# Estimates from a network trained on simulations for materials that may not exist (not simulated directly)

ML-r2SCAN predicts that Pd4 Si2 Y1 (#65) has a Drude plasma energy ħΩ_p of 5.04 eV.

ML-r2SCAN predicts that ordered Mg3Al4.5Ga4.5Pd2 (#35) has a Drude plasma energy ħΩ_p of 4.06 eV.

ML-r2SCAN predicts that Os3Te8 (R-3) has a modulus of rigidity of 60 GPa.

ML-r2SCAN predicts that C6H4F2 (#14) (at a temperature of 300 K) has an isotopically pure lattice thermal conductivity of 1.81 W/m-K.